ML-r²SCAN+U+rVV10 gives MnSnGeO6 (#102) an elastic constant (C33) of 496 GPa.
ML-DFT-r2SCAN gives Sr2RuSb4 (#14) an elastic constant (C33) of 80 GPa.
ML-DFT-r2SCAN gives TiV2Al (#139) an elastic constant (C33) of 186 GPa.
ML-DFT-r2SCAN gives Sc4MgSi3O13 (#173) an elastic constant (C33) of 272 GPa.
ML-DFT-r2SCAN predicts that CaVHTeO6 (P21/c) has an elastic constant (C33) of 91 GPa.
ML-DFT-r2SCAN predicts that Pb5NbC5 (C2/m) has an elastic constant (C33) of 90 GPa.
ML-DFT-r2SCAN gives CuCdGaTe3 (#8) an elastic constant (C33) of 76 GPa.
ML-DFT-r2SCAN gives YPd2GeC (#107) an elastic constant (C33) of 239 GPa.
ML-DFT-r2SCAN predicts that La2Cd3Zn3 (#160) has an elastic constant (C33) of 109 GPa.
ML-r²SCAN+rVV10 gives C13H10O3S4 (#2) an elastic constant (C33) of 26 GPa.
ML-DFT-r2SCAN gives Sc4Bi8Te9O3 (#12) an elastic constant (C33) of 51 GPa.
ML-DFT-r2SCAN predicts that LaYIrAl2 (#12) has an elastic constant (C33) of 117 GPa.